Estimated by a model fitted to DFT

cubic VN(100) deposited on monoclinic CuAl(001) / ML-predicted r2SCAN+rVV10 / work of separation 2.22 J/m²